formula & space group & case & theory & remark & result \\
\hline
LaAsTe(001)/RbErS₂(101̄1) heterojunction, coincidence cell 3 & - & - & ML-r2SCAN+rVV10 with HSE06 band edges & 4f levels left out & valence offset (film less substrate) 2.05 eV \\
Zn(101̄0)/1L-MoS₂ contact & - & - & ML-r2SCAN+rVV10 with HSE06 band edges & this method failed a lab check & electron barrier 0.47 eV \\
orthorhombic O₂ScSr & Pmn2₁, orthorhombic & - & ML-r2SCAN & - & shear modulus 59 GPa \\
AlAs₀.₁₂₅Sb₀.₈₇₅/Hg₀.₂₅Mg₀.₇₅Se interface, strained to InAs (001) & - & - & ML-HSE06 + spin-orbit coupling & this method failed a lab check & electron barrier from the first layer into the second -0.88 eV \\
monoclinic AcBa₂O₄V & P2/m, monoclinic & - & ML-r2SCAN & - & shear modulus 46.5 GPa \\
tetragonal Be₂O₈Sn₃ & P4₂/mmc, tetragonal & - & ML-r2SCAN+U and HSE06 & - & static permittivity 9.7 \\
K3LuSi3O9 & Pmn21 & - & ML-GW (G₀W₀@r2SCAN) & - & estimated band gap 7.44 eV \\
trigonal BiHf₆Mg₂₉N₄ & P3m1, trigonal & (0001) face & ML-r2SCAN & - & work function 3.95 eV \\
trigonal KNiPu₂S₄ & P3, trigonal & - & ML-r2SCAN & - & estimated band gap 0.00 eV \\
tetragonal AlNa₂ScTe₄ & I4̄, tetragonal & Mg-for-Na substitution (Mg(Na)), in the growth that favours it most & ML-r2SCAN+rVV10 with HSE06 band edges & further charges may be stable & formation energy with Fermi level in mid gap 0.51 eV \\
tetragonal Co₅Hf₈Ni₆Si₁₀ & P4/m, tetragonal & - & ML-r2SCAN & - & mean linear thermal expansion at 300 K 8.2 ppm/K \\
orthorhombic Ag₂GeMgS₄ & Pmn2₁, orthorhombic & S monovacancy (V(S)) & ML-DD-RSH-CAM & further charges may be stable & transition level above valence band (0/-1) 2.39 eV \\
K₂O(111)/Sr₂ZnN₂(001) heterojunction & - & - & ML-r2SCAN+rVV10 with HSE06 band edges & - & valence offset (film less substrate) -1.39 eV \\
stack of two ZrGeTe₄ monolayers & - & - & ML-r2SCAN+rVV10 & this method failed a lab check & work of separation 0.347 J/m² \\
orthorhombic C₃H₅N & Pnma, orthorhombic & H antisite on the C site (H(C)), in the growth that favours it most & ML-r2SCAN with HSE06 band edges & further charges may be stable & formation energy with Fermi level in mid gap 1.76 eV \\
tetragonal Mg₃N₄SrTi & I4₁/a, tetragonal & C-for-N substitution (C(N)) & ML-HSE06 & further charges may be stable & transition level above valence band (+1/0) 0.67 eV \\